Estimated by a model fitted to DFT

ML-estimated HSE06 run on beta-Ga2O3 [C2/m], Mo on Ga's site next to Ti on Ga's site (remark: shallow levels aren't counted) finished: (+3/+2) thermodynamic transition level above the valence band edge = 1.69 eV
ML-predicted HSE06 run on monoclinic ZrO2 [P21/c], Si on O's site next to W on Zr's site (remark: shallow levels aren't counted) finished: (+8/+6) thermodynamic transition level above the valence band edge = 1.8 eV
surrogate HSE06 run on anatase TiO2 [I4_1/amd, tetragonal], complex formed by Cr at an interstitial site and substitutional Ga on the Ti site (remark: shallow levels aren't counted) finished: (+2/+1) thermodynamic transition level above the valence band edge = 2.31 eV
ML-estimated HSE06 run on monoclinic HfO2 [P2_1/c, monoclinic], complex formed by substitutional La on the Hf site and substitutional Fe on the Hf site (remark: shallow levels aren't counted) finished: (+2/+1) thermodynamic transition level above the valence band edge = 0.12 eV
surrogate HSE06 run on GaN, complex formed by substitutional Y on the Ga site and substitutional Re on the Ga site (remark: shallow levels aren't counted) finished: acceptor ionization energy (0/−1) = 3.03 eV
ML-predicted HSE06 run on wurtzite BeO [P6_3mc, hexagonal], complex formed by substitutional Sc on the Be site and an O-on-Be antisite (remark: shallow levels aren't counted) finished: (+1/0) thermodynamic transition level above the valence band edge = 4.7 eV
ML-HSE06 run on GaAs, complex formed by substitutional Lu on the Ga site and a Ga-on-As antisite (remark: shallow levels aren't counted) finished: (−1/−2) thermodynamic transition level above the valence band edge = 0.91 eV
ML-HSE06 run on C-type Sc2O3, complex formed by substitutional In on the Sc site and substitutional B on the Sc site (remark: shallow levels aren't counted) finished: (−2/−3) thermodynamic transition level above the valence band edge = 5.55 eV
ML-predicted HSE06 run on Si2N2O [Cmc2_1, orthorhombic], complex formed by Ni at an interstitial site and substitutional Ti on the Si site (remark: shallow levels aren't counted) finished: (+1/0) thermodynamic transition level above the valence band edge = 2.28 eV
ML-estimated HSE06 run on A-La2O3, complex formed by substitutional Mn on the La site and substitutional Li on the La site (remark: shallow levels aren't counted) finished: (−2/−3) thermodynamic transition level above the valence band edge = 2.81 eV
ML-predicted HSE06 run on rutile GeO2 [P4_2/mnm, tetragonal], complex formed by substitutional Na on the Ge site and substitutional Cl on the O site (remark: shallow levels aren't counted) finished: (−1/−2) thermodynamic transition level above the valence band edge = 1.48 eV
ML-estimated HSE06 run on diamond-cubic Ge [Fd-3m], Nb on Ge's site next to a vacancy of Ge (remark: shallow levels aren't counted) finished: acceptor ionization energy (0/−1) = 0.1 eV
ML-HSE06 run on α-quartz SiO2, complex formed by F at an interstitial site and substitutional As on the O site (remark: shallow levels aren't counted) finished: (−1/−2) thermodynamic transition level above the valence band edge = 5.33 eV
estimated HSE06 run on beta-Si3N4, complex formed by substitutional Mg on the Si site and substitutional Fe on the Si site (remark: shallow levels aren't counted) finished: (+1/0) thermodynamic transition level above the valence band edge = 0.2 eV
ML-predicted HSE06 run on 4H-SiC, complex formed by Li at an interstitial site and substitutional O on the C site (remark: shallow levels aren't counted) finished: (+3/+1) thermodynamic transition level above the valence band edge = 1.11 eV
ML-HSE06 run on cubic Y2O3 [Ia-3], Zn on Y's site next to Zn on Y's site (remark: shallow levels aren't counted) finished: (+1/0) thermodynamic transition level above the valence band edge = 0.88 eV
ML-HSE06 run on zinc-blende SiGe, complex formed by a Si-site vacancy and substitutional Cd on the Si site, ordered mixed crystal (remark: shallow levels aren't counted) finished: (−2/−3) thermodynamic transition level above the valence band edge = 1.05 eV
ML-HSE06 run on diamond (C), complex formed by a native C interstitial and Sc on a lattice site (remark: shallow levels aren't counted) finished: (−1/−2) thermodynamic transition level above the valence band edge = 4.72 eV
ML-HSE06 run on CaF2 [Fm-3m, cubic], complex formed by substitutional Sn on the Ca site and substitutional Cu on the Ca site (remark: shallow levels aren't counted) finished: (−1/−3) thermodynamic transition level above the valence band edge = 8.5 eV
ML-predicted HSE06 run on wurtzite AlN [P63mc], Sn on Al's site next to interstitial Cr (remark: shallow levels aren't counted) finished: acceptor ionization energy (0/−1) = 4.48 eV
ML-HSE06 run on BN [F-43m], Ga on B's site next to S on N's site (remark: shallow levels aren't counted) finished: acceptor ionization energy (0/−1) = 5.48 eV
ML-HSE06 run on HfZrO4 [Pc], Be on Zr's site next to interstitial Hf, an ordered alloy (remark: shallow levels aren't counted) finished: (−1/−2) thermodynamic transition level above the valence band edge = 5.04 eV
estimated HSE06 run on 2H-WS2 [P6_3/mmc, hexagonal], complex formed by substitutional Mg on the W site and substitutional Cu on the W site (remark: shallow levels aren't counted) finished: acceptor ionization energy (0/−1) = 0.22 eV
estimated HSE06 run on zinc-blende InP [F-43m], As on In's site next to C on In's site (remark: shallow levels aren't counted) finished: (+1/−1) thermodynamic transition level above the valence band edge = 1.35 eV
ML-estimated HSE06 run on HfSiO4 [I4_1/amd, tetragonal], complex formed by substitutional La on the Hf site and substitutional Be on the Hf site (remark: shallow levels aren't counted) finished: acceptor ionization energy (0/−1) = 0.9 eV
ML-HSE06 run on 2H-WSe2 [P6_3/mmc, hexagonal], complex formed by substitutional Si on the Se site and substitutional Mo on the W site (remark: shallow levels aren't counted) finished: (−1/−2) thermodynamic transition level above the valence band edge = 1.21 eV
ML-HSE06 run on MgO, complex formed by Cl at an interstitial site and an O-site vacancy (remark: shallow levels aren't counted) finished: (+3/+2) thermodynamic transition level above the valence band edge = 1.42 eV
ML-estimated HSE06 run on ZnO, complex formed by substitutional Te on the O site and substitutional Na on the Zn site (remark: shallow levels aren't counted) finished: (+1/0) thermodynamic transition level above the valence band edge = 1.01 eV
ML-predicted HSE06 run on rhombohedral LaAlO3, complex formed by a La-on-O antisite and substitutional Be on the La site (remark: shallow levels aren't counted) finished: (+5/+4) thermodynamic transition level above the valence band edge = 0.08 eV
ML-HSE06 run on zircon-type ZrSiO4, complex formed by substitutional W on the Zr site and substitutional F on the O site (remark: shallow levels aren't counted) finished: (−1/−2) thermodynamic transition level above the valence band edge = 5.7 eV
ML-HSE06 run on tetragonal rutile SnO2, complex formed by substitutional P on the O site and substitutional Nb on the Sn site (remark: shallow levels aren't counted) finished: (+1/0) thermodynamic transition level above the valence band edge = 1.73 eV
ML-HSE06 run on alpha-Al2O3 [R-3c], vacancy of Al next to interstitial Ni (remark: shallow levels aren't counted) finished: (+3/+2) thermodynamic transition level above the valence band edge = 0.03 eV